Calculated results with some random noise added

Task: estimate the approximate HSE06 result for Ba on Hf's site next to interstitial F in monoclinic HfO2 (space group P21/c) (remark: Ba_Hf–F_i can rearrange into a lower defect; the host may rearrange around Ba_Hf(0); F_i can rearrange into a lower defect).
Answer: E$_{b}$ for Ba$_\text{Hf}^{0}$ + F$_\text{i}^{-}$ → (Ba$_\text{Hf}$–F$_\text{i}$)$^{-}$ (energy cost of separating the pair) 1.91 eV

Task: estimate the approximate HSE06 result for Ga at the Hf position paired with Al at the Zr position in hafnium zirconate (HfZrO$_{4}$) (space group Pc) (an ordered alloy) (remark: some electrons of Al_Zr–Ga_Hf(-4) may be the host's own; the host may rearrange around Al_Zr–Ga_Hf(-4); some electrons of Ga_Hf(-3) may be the host's own; the host may rearrange around Ga_Hf(-3)).
Answer: E$_{b}$ for Al$_\text{Zr}^{-}$ + Ga$_\text{Hf}^{3-}$ → (Al$_\text{Zr}$–Ga$_\text{Hf}$)$^{4-}$ (energy cost of separating the pair) -0.32 eV